Rough figures, taken from calculations and perturbed at random

approximate DFT-HSE06 gives the Mg-C pair (Mg(Al)–C(N)) in wurtzite AlN (P63mc) (remark: C_N–Mg_Al(+5) can rearrange into a lower defect; C_N–Mg_Al(+5) may not be converged; C_N–Mg_Al(+4) can rearrange into a lower defect; C_N–Mg_Al(+4) may not be converged) a transition level ε(+4/+5) measured from the VBM of -0.5 eV.
approximate DFT-HSE06 predicts that N on O's site next to Sb on Sn's site in rutile SnO2 (P42/mnm) (remark: N_O–Sb_Sn(+6) may not be converged; the host may rearrange around N_O–Sb_Sn(+6)) has a transition level ε(+1/+6) measured from the VBM of 0.34 eV.
approximate DFT-HSE06 gives the P-Ag pair (P(Te)–Ag(Cd)) in zinc-blende CdTe (F-43m) a transition level ε(-2/-1) measured from the VBM of 0.88 eV.
approximate DFT-HSE06 gives a F interstitial adjacent to a vanadium-on-Si substitution in 4H-SiC a transition level ε(-1/0) measured from the VBM of 1.16 eV.
approximate DFT-HSE06 predicts that the Si-N pair (Si(B)–N(B)) in h-BN (remark: the host may rearrange around N_B–Si_B(0)) has a transition level ε(0/+1) measured from the VBM of 2.54 eV.
approximate DFT-HSE06 gives the C-Al pair (C(i)–Al(C)) in cubic diamond (C) (remark: the host may rearrange around Al_C–C_i(-3)) a transition level ε(-3/-2) measured from the VBM of 4.73 eV.
approximate DFT-HSE06 predicts that the vacancy-Cd pair (Vac(Ga)–Cd(Ga)) in wurtzite GaN (remark: Cd_Ga–v_Ga(0) can rearrange into a lower defect; the host may rearrange around Cd_Ga–v_Ga(0); Cd_Ga–v_Ga can rearrange into a lower defect) has a transition level ε(-2/0) measured from the VBM of 2.3 eV.
approximate DFT-HSE06 gives the vacancy-Si pair (Vac(Hf)–Si(Hf)) in monoclinic HfO2 (P21/c) (remark: the host may rearrange around Si_Hf–v_Hf(0); Si_Hf–v_Hf can rearrange into a lower defect) a transition level ε(-3/0) measured from the VBM of 1.44 eV.
approximate DFT-HSE06 predicts that the Mg-Al pair (Mg(Hf)–Al(Zr)) in Hf1 O4 Zr1 (Pc) (ordered mixed crystal) (remark: the host may rearrange around Al_Zr–Mg_Hf(-1); Al_Zr–Mg_Hf can rearrange into a lower defect) has a transition level ε(-3/-1) measured from the VBM of 1.49 eV.
approximate DFT-HSE06 gives the P-P pair (P(Si)–P(Si)) in diamond cubic Si (Fd-3m) a transition level ε(0/+1) measured from the VBM of 0.22 eV.
approximate DFT-HSE06 predicts that the vacancy-Si pair (Vac(N)–Si(N)) in beta-Si3N4 (P63/m) has a transition level ε(0/+1) measured from the VBM of 2.28 eV.
approximate DFT-HSE06 predicts that the vacancy-Hf pair (Vac(Ga)–Hf(Ga)) in monoclinic Ga2O3 (remark: the host may rearrange around Hf_Ga–v_Ga(+1); Hf_Ga–v_Ga can rearrange into a lower defect) has a transition level ε(0/+1) measured from the VBM of 0.33 eV.